# Estimates from a network trained on simulations for possibly hypothetical materials (not simulated directly)

Calculations on the (101) facet of LaNiAu (Pnma) with ML-RPBE yield a DFT-RPBE adsorption energy E_ads of N of -0.55 eV.